Rough figures, taken from calculations and perturbed at random.

Our approximate DFT (r2SCAN) estimate of the metastable (2+/1+) level relative to the valence band maximum for C on O's site next to Cl on O's site in beta-Ga2O3 (C2/m) is about 0.97 eV.
What does approximate hybrid DFT (HSE06) give for the metastable (0/1-) level relative to the valence band maximum of H at an interstitial site in sphalerite SeZn? 1.2 eV.
Density functional theory with approximate hybrid DFT (HSE06) puts the metastable (1-/2-) level relative to the valence band maximum for Ga on Si's site next to interstitial Na in α-quartz SiO2 (P3221) (remark: the host may rearrange around Ga_Si–Na_i(-2); Ga_Si–Na_i(-2) may not be converged; some electrons of Ga_Si–Na_i(-2) may be the host's own) at 4.48 eV.
Next is a substitutional Sc impurity at the Hf site adjacent to a substitutional C impurity at the O site in monoclinic ordered Hf₀.₅Zr₀.₅O₂ (Pc, #7, an ordered alloy), where approximate DFT (r2SCAN) puts the metastable (0/1-) level relative to the valence band maximum at 2.6 eV.
Property: metastable (3-/4-) level relative to the valence band maximum; system: a substitutional Si impurity at the Sc site adjacent to a substitutional Si impurity at the Sc site in cubic O₃Sc₂ (Ia3̄, #206) (remark: some electrons of Si_Sc–Si_Sc(-4) may be the host's own); approximate hybrid DFT (HSE06) value: about 4.72 eV.
The approximate hybrid DFT (HSE06) data give the metastable (1-/2-) level relative to the valence band maximum for a Ga vacancy adjacent to a substitutional Sn impurity at the Ga site in β-Ga₂O₃ (remark: Sn_Ga–v_Ga can rearrange into a lower defect) as 1.40 eV.
Estimated metastable (3+/2+) level relative to the valence band maximum for Sn on Zn's site next to interstitial H in wurtzite ZnO (P63mc) (remark: Sn_Zn–H_i(+3) is lower with its parts further apart) (approximate hybrid DFT (HSE06)): about 1.99 eV.
Going by approximate DFT (r2SCAN), the metastable (1+/0) level relative to the valence band maximum for a Ti vacancy adjacent to an O vacancy in tetragonal O₃SrTi (I4/mcm, #140) (remark: sensitive to the host's soft mode; the perfect host can distort, which the reference lacks; the host may rearrange around v_O–v_Ti(+1); the host may rearrange around v_O–v_Ti(0)) should be 0.8 eV.
For the metastable (0/1-) level relative to the valence band maximum for a substitutional Si impurity at the B site adjacent to a substitutional Be impurity at the B site in h-BN, the approximate hybrid DFT (HSE06) value is about 4.1 eV.
Using approximate PBE0, we find that the metastable (1-/2-) level relative to the valence band maximum for an In vacancy in c-In₂O₃ is 2.9 eV.
Approximate DFT (r2SCAN) metastable (2+/1+) level relative to the valence band maximum for a substitutional N impurity at the O site adjacent to a substitutional La impurity at the Hf site in monoclinic ordered Hf₀.₅Zr₀.₅O₂ (Pc, #7, an ordered alloy): 1.0 eV.
